Estimated by a model fitted to DFT

A Mg_Zr substitution paired with Zn on the Zr site in Hf0.5Zr0.5O2 in hafnia's polar orthorhombic form, with Hf and Zr in alternate (001) planes was studied in estimated HSE06, where its pair binding energy for a Fermi level at the conduction band's bottom equals -0.59 eV. Within estimated HSE06, one F atom in an interstitial position immediately neighbouring W occupying one Ga site in CuAu-I ordered InGaAs2 (an ordered alloy) is found to have an energy released by the reaction W_Ga(+1) + F_i(-1) → W_Ga–F_i(0) of 0.53 eV. A complex of K replacing an In atom and a Ga vacancy in InGaZnO4 (P2/m) (an ordered alloy) was studied in ML-predicted HSE06, where its binding energy (positive if they attract) (K_In(0) + v_Ga(0) → K_In–v_Ga(0)) equals 1.92 eV. A complex of substitutional Mn on the Al site and the Al_N substitutional defect at nearest-neighbour separation in w-AlN was studied in ML-HSE06, where its binding energy (positive if they attract) (Fermi level at the valence band's top) equals 0.5 eV. The S_O substitutional defect with the F_i defect as its nearest neighbour in bixbyite In2O3 was studied in surrogate HSE06, where its binding energy of the complex formed via S_O(0) + F_i(-1) → S_O–F_i(-1) equals 0.26 eV. Within surrogate HSE06, the P_Si-Sb_Si pair in HfSiO4 (I41/amd) is found to have a binding energy (positive if they attract) (between neutral defects) of 3.1 eV. Within ML-HSE06, the Mo-on-Hf substitution immediately neighbouring the Zr-on-Hf substitution in monoclinic HfO2 is found to have a binding energy for all-neutral constituents of -0.01 eV. The first-neighbour pair formed by As occupying one Si site and the Pd-on-Si substitution in silicon was studied in estimated HSE06, where its pair binding energy at total charge -1 equals 0.89 eV.